Surrogate-model predictions

Crystal, Symmetry, Case, Functional, Remark, Result
h-BN, -, Mo–Zr defect pair (Mo_{B}–Zr_{B}), surrogate HSE06, -, binding energy of the complex (energy cost of separating the pair) for Mo_{B}× + Zr_{B}′ -> (Mo_{B}–Zr_{B})′ 1.63 eV
alpha-quartz SiO₂, "P3₂21, No. 154", Ca–Se defect pair (Ca_{Si}–Se_{O}), surrogate HSE06, shallow levels aren't counted, transition level ε(0/+) measured from the VBM 2.57 eV
monoclinic HfO₂, "P2₁/c, No. 14", Li–Li defect pair (Liᵢ–Liᵢ), surrogate HSE06, shallow levels aren't counted, transition level ε(0/2+) measured from the VBM 4.99 eV
theta-Al₂O₃, -, Zn–O defect pair (Zn_{Al}–Oᵢ), ML-HSE06, -, binding energy of the complex (energy cost of separating the pair) for Zn_{Al}× + Oᵢ• -> (Zn_{Al}–Oᵢ)• 0.94 eV
SrTiO₃, "I4/mcm, No. 140", "interstitial Cl (Clᵢ) diffusion, tetragonal, q = +3", ML-predicted r2SCAN, -, migration barrier 1.52 eV
3C-SiC, -, O–Ni defect pair (O_{Si}–Niᵢ), estimated HSE06, -, binding energy of the complex (energy cost of separating the pair) for O_{Si}• + Niᵢ× -> (O_{Si}–Niᵢ)• 1.3 eV
Si, -, Sb–Na defect pair (Sb_{Si}–Naᵢ), surrogate HSE06, -, binding energy of the complex (energy cost of separating the pair) for Fermi energy at the valence band edge -0.39 eV
cubic BAs, "F-43m, No. 216", Cl–Mg defect pair (Cl_{As}–Mg_{B}), ML-estimated HSE06, shallow levels aren't counted, transition level ε(−/0) measured down from the CBM 0.21 eV
wurtzite ZnO, P63mc, F on O's site next to interstitial Cu, ML-HSE06, -, binding energy of the complex (energy cost of separating the pair) for Fermi energy at mid-gap -0.51 eV
MgO, -, Y–H defect pair (Y_{Mg}–Hᵢ), ML-HSE06, -, binding energy of the complex (energy cost of separating the pair) for neutral pair from neutral constituents 3.34 eV
Ge, -, "interstitial Si (Siᵢ) diffusion, q = 0", ML-r2SCAN, -, migration barrier 0.72 eV
cubic ZnS, -, Mg–Mo defect pair (Mg_{Zn}–Mo_{Zn}), ML-HSE06, shallow levels aren't counted, transition level ε(−/0) measured from the VBM 3.16 eV
AlN, -, "N-vacancy-assisted migration of N-site Te, q = -2", ML-estimated r2SCAN, -, migration barrier 5.06 eV
beta-Si₃N₄, -, P–O defect pair (P_{N}–Oᵢ), ML-predicted HSE06, -, binding energy of the complex (energy cost of separating the pair) for Fermi energy at mid-gap 1.33 eV
Rh, -, interstitial He (Heᵢ) diffusion, ML-r2SCAN, -, migration barrier 0.42 eV
wurtzite BeO, P63mc, vacancy of Be next to interstitial Cu, ML-HSE06, -, binding energy of the complex (energy cost of separating the pair) for V_{Be}′′ + Cuᵢ′ -> (V_{Be}–Cuᵢ)′′′ -0.14 eV
monoclinic ZrO₂, -, Cu–vacancy defect pair (Cu_{Zr}–V_{Zr}), estimated HSE06, -, binding energy of the complex (energy cost of separating the pair) for neutral pair from neutral constituents 1.09 eV
GaAs, -, F–Lu defect pair (F_{As}–Lu_{Ga}), estimated HSE06, -, binding energy of the complex (energy cost of separating the pair) for F_{As}• + Lu_{Ga}× -> (F_{As}–Lu_{Ga})• 0.96 eV
cuprite (Cu₂O), -, Be–Na defect pair (Beᵢ–Naᵢ), ML-estimated HSE06, shallow levels aren't counted, transition level ε(+/2+) measured down from the CBM 1.23 eV
GaN, -, W–Be defect pair (W_{Ga}–Beᵢ), ML-predicted HSE06, -, binding energy of the complex (energy cost of separating the pair) for Fermi energy at the valence band edge -2.45 eV
TiO₂, "P4₂/mnm, No. 136", "interstitial W (Wᵢ) diffusion, rutile, q = +3", ML-r2SCAN, -, migration barrier 1.92 eV
zinc-blende GaSb, F-43m, Mg on Ga's site next to a vacancy of Sb, estimated HSE06, shallow levels aren't counted, transition level ε(2−/0) measured from the VBM 0.56 eV
SnO, "P4/nmm, No. 129", "interstitial Cr (Crᵢ) diffusion, tetragonal, q = 0", ML-estimated r2SCAN, -, migration barrier 0.92 eV
bixbyite Y₂O₃, -, B–Y defect pair (B_{Y}–Y_{O}), ML-estimated HSE06, -, binding energy of the complex (energy cost of separating the pair) for neutral pair from neutral constituents 2.86 eV